Machine-learning estimates, not calculations

1. α-Al2O3, C substituting for O next to In at an Al site: ML-HSE06 complex binding energy for total charge +2 0.6 eV
2. 2H-AlN, Zn occupying one Al site in the first coordination shell of one Si atom in place of a host Al atom: estimated HSE06 binding energy of the neutral pair 5.34 eV